Estimates for ideal, clean interfaces

{"compound": "tetragonal Ta₂Se(001)/rhombohedral NaInS₂(10-14) stack", "method": "ML-predicted r2SCAN+rVV10", "remark": "this method failed a lab check: work of separation", "work of separation [J/m²]": 0.38}